# Values estimated by a neural network for materials that may not exist (not first-principles results)

Calculations on amorphous Al–B–Si–O (25 at.% Al, 12.7 at.% B, 2 at.% Si and 60.4 at.% O) with ML-r2SCAN with HSE06's shift (remark: a learned potential made the glass; this method failed a lab check) yield an estimated Tauc gap of 6.34 eV. With ML-DFT (r2SCAN), we obtain for orthorhombic V2Ru (space group #63) a shear modulus of 115 GPa. With ML-HSE06 with spin–orbit coupling, we obtain for In0.25Ga0.75As0.125Sb0.875/In0.75Al0.25P on AlAs0.125Sb0.875(001) (remark: this method failed a lab check) a hole barrier from the first layer into the second of 0.87 eV. Calculations on amorphous ZnTeS (atomic ratio Zn:Te:S = 49:22:29) with ML-r2SCAN+rVV10 (remark: a learned potential made the glass) yield a Young's modulus of 43.2 GPa. Calculations on Ca2Sn (001) on Bi2GeO5 (100) with ML-r2SCAN+rVV10 with HSE06 band edges yield a valence offset (film less substrate) of 3.25 eV. With ML-r2SCAN+rVV10 with HSE06 band edges, we obtain for P21/m ZrSe3(001) on R-3c Al2O3(01-12) a valence offset (film less substrate) of 1.97 eV. Calculations on amorphous Ta44Zr38Hf14Si4 oxide with ML-DFT (r2SCAN) (remark: a learned potential made the glass) yield a static dielectric constant of 19.5. With ML-r2SCAN+U, we obtain for triclinic In25FeSe39 (space group #1) an estimated band gap of 1.04 eV.